Machine-learning estimates, not calculations

formula  space group  case  method  remark  result
θ-Al2O3  -  Ag substitutional on Al complexed with an As substitutional on O (AgAl–AsO)  ML-predicted HSE06  shallow levels aren't counted  acceptor ionization energy (0/−) 2.77 eV
monoclinic HfO2  P21/c  interstitial Mn next to interstitial N  ML-predicted HSE06  shallow levels aren't counted  (7+/6+) thermodynamic transition level above the valence band edge 0.25 eV
ordered Hf0.5Zr0.5O2  Pc  B substitutional on Hf complexed with a W substitutional on Hf (BHf–WHf), long-range-ordered alloy  ML-estimated HSE06  shallow levels aren't counted  acceptor ionization energy (0/−) 3.78 eV
4H-SiC  -  Mg substitutional on Si complexed with a Te substitutional on Si (MgSi–TeSi)  ML-HSE06  shallow levels aren't counted  (+/0) thermodynamic transition level above the valence band edge 0.45 eV
wurtzite AlN  -  Ag substitutional on Al complexed with a Zr substitutional on Al (AgAl–ZrAl)  ML-HSE06  shallow levels aren't counted  (+/0) thermodynamic transition level above the valence band edge 0.73 eV